Predictions of a model fitted to DFT for materials that may not exist (not first-principles results)

La-doped Rh at 900 K by ML-r²SCAN => ΔG_seg at grain boundaries -1.78 eV